Surrogate-model predictions

compound & functional & remark & result \\
\hline
rhombohedral RhF$_3$(0001)/rhombohedral Al$_2$O$_3$(0001) & ML-r²SCAN+rVV10 & - & interface separation energy 3.4 J m⁻² \\
cubic SrO(100)/wolframite InNbO$_4$(110) & ML-r²SCAN+rVV10 & - & interface separation energy 1 J m⁻² \\
P-6m2 TaN(10-11) on Im-3m Na(100) & ML-r²SCAN+rVV10 & - & interface separation energy 1.2 J m⁻² \\
bcc Na(100)/rhombohedral Sb(01-15) & ML-r²SCAN+rVV10 & - & interface separation energy 1 J m⁻² \\
CsCl-type HoHg(100)/cubic Lu$_2$O$_3$(100) & ML-r²SCAN+rVV10 & this method failed a lab check: work of separation & interface separation energy 2 J m⁻² \\
Hf(0001) coating on LaScO$_3$(100) & ML-r²SCAN+rVV10 & this method failed a lab check: a work of adhesion's change between two substrates & work of interfacial separation per unit area 2.2 J m⁻² \\
hexagonal Na$_3$As(0001)/cubic InP(111)B & ML-r²SCAN+rVV10 & - & interface separation energy 1.1 J m⁻² \\
P6/mmm YCo5(11-21) on Im-3m Mo(100) & ML-r²SCAN+rVV10 & - & interface separation energy 4.6 J m⁻² \\